- orthorhombic SnTeO3 [Pna2_1, #33]: ML-DFT (r2SCAN) static dielectric constant 18.9
- triclinic Zr3Lu4Dy4O18 [P1, #1]: ML-DFT (r2SCAN) static dielectric constant 19.3
- tetragonal AgLi15SrBr17Cl3 [I4/m, #87]: ML-DFT (r2SCAN) static dielectric constant 15.7
- Si3Hg4Mo3O14 [P-421m]: ML-r2SCANh static dielectric constant 11.7